Rough figures, taken from calculations and perturbed at random

When the Sn-on-Hf substitution adjacent to the Cu interstitial in monoclinic HfO2 is calculated with approximate HSE06, the thermodynamic charge transition level (+2/+1) from the valence band is 2.3 eV.